Output of a DFT surrogate for materials that may not exist (not calculations).

* Ag2BaGeS4 (001)/Bi12GeO20 (100) heterojunction: ML-r2SCAN+rVV10 with HSE06 band edges valence offset (film less substrate) 1.6 eV
* hexagonal BN (0001)/ZnO2H2 (001) heterojunction: ML-r2SCAN+rVV10 with HSE06 band edges valence offset (film less substrate) 1.5 eV
* Pnma YScO3(100) on Pa-3 PtP2(110): ML-r2SCAN+rVV10 with HSE06 band edges valence offset (film less substrate) -2.5 eV
* LiCoO2 (10-14)/Cu2MgSiSe4 (010) heterojunction: ML-r2SCAN+rVV10 with HSE06 band edges valence offset (film less substrate) -1.1 eV
* PrScO3 (100)/Ba3V2O8 (01-12) heterojunction: ML-r2SCAN+rVV10 with HSE06 band edges (remark: 4f levels left out) valence offset (film less substrate) 0.8 eV
* P-3m1 MgO2H2(0001) on Pnnm RuSb2(010): ML-r2SCAN+rVV10 with HSE06 band edges valence offset (film less substrate) -0.7 eV
* CaMgC2O6 (10-11)/Bi2SiO5 (100) heterojunction: ML-r2SCAN+rVV10 with HSE06 band edges valence offset (film less substrate) -0.4 eV
* Ge (100)/LiTaO3 (11-20) heterojunction: ML-r2SCAN+rVV10 with HSE06 band edges valence offset (film less substrate) 4.5 eV
* Ag2SO4 (011)/BaZnF4 (010) heterojunction: ML-r2SCAN+rVV10 with HSE06 band edges valence offset (film less substrate) 2.7 eV
* Bi2Se3 (0001)/ZnGeN2 (010) heterojunction: ML-r2SCAN+rVV10 with HSE06 band edges valence offset (film less substrate) 0.6 eV
* AgGaS2 (101)/InP (111)B heterojunction: ML-r2SCAN+rVV10 with HSE06 band edges valence offset (film less substrate) -0.6 eV
* F-43m BAs(110) on Ima2 Ca2Ga2O5(010): ML-r2SCAN+rVV10 with HSE06 band edges valence offset (film less substrate) 2.9 eV